crystal  theory  interfacial contact potential [eV]
C2/m CuAl(10-1) on P-6m2 WC(10-10)  ML-r²SCAN+rVV10  -1.15
tantalum disilicide (10-10) [P6422]/Nb3Si2(111) [P4/mbm] stack  ML-r²SCAN+rVV10  -0.13
YPt2(100) [Fd-3m]/SrMg(100) [Pm-3m] stack  ML-r²SCAN+rVV10  1.05
Co2MnSn(111) [Fm-3m]/NiSn2(111) [Fm-3m] stack  ML-r²SCAN+rVV10  -0.23
protactinium(101) [I4/mmm]/platinum digermanide (101) [Pnnm] stack  ML-r²SCAN+rVV10  -1.03
iron(110) [Im-3m]/chromium(110) [Im-3m] stack, fit 2  ML-r²SCAN+rVV10  0.15
FeNi3(111) [Pm-3m]/erbium dihydride (111) [Fm-3m] stack  ML-r²SCAN+rVV10  2.09
Y5Ge3(0001) [P63/mcm]/Sc5Ge3(0001) [P63/mcm] stack  ML-r²SCAN+rVV10  -0.17
SrSn2As2(0001) [R-3m]/TiMo(100) [Fd-3m] [bcc (100)] stack  ML-r²SCAN+rVV10  0.22
chromium aluminum carbide (0001) [P63/mmc]/MgAg(110) [Pm-3m] stack  ML-r²SCAN+rVV10  0.57
V3Sb(100) [Pm-3n]/iridium(100) [Fm-3m] stack  ML-r²SCAN+rVV10  -2.09
LiPb(01-12) [R-3m]/sodium(110) [Im-3m] stack, fit 2  ML-r²SCAN+rVV10  0.85
aluminum(111) [Fm-3m]/thorium monophosphide (100) [Fm-3m] stack  ML-r²SCAN+rVV10  1.28
Cmcm YGe(001) on Fm-3m Cu(111)  ML-r²SCAN+rVV10  -1.62
NdGa2(10-12) [P6/mmm]/manganese mononitride (100) [Fm-3m] stack  ML-r²SCAN+rVV10  -0.26
carbon(0001) [P63/mmc]/trimolybdenum silicide (110) [Pm-3n] stack  ML-r²SCAN+rVV10  0.39
chromium antimonide (10-10) [P63/mmc]/molybdenum(110) [Im-3m] stack  ML-r²SCAN+rVV10  0.22
titanium ditelluride (0001) [P-3m1]/ditungsten carbide (111) [Pbcn] stack  ML-r²SCAN+rVV10  0.74
Pt3Te4(0001) [R-3m]/Pd2Ge(11-21) [P-62m] stack  ML-r²SCAN+rVV10  -0.16
P63/mcm Sc5Si3(10-10) on Fm-3m TaN(100)  ML-r²SCAN+rVV10  0.22
tungsten(110) [Im-3m]/V3Sn(100) [Pm-3n] stack  ML-r²SCAN+rVV10  1.12
MgCu2(110) [Fd-3m]/copper dialuminide (101) [I4/mcm] stack  ML-r²SCAN+rVV10  -0.43
PrPt2(110) [Fd-3m]/rhenium(0001) [P63/mmc] stack  ML-r²SCAN+rVV10  -1.25
P42/mnm RuO2(110) on P4/mmm MnGa(001)  ML-r²SCAN+rVV10  1.59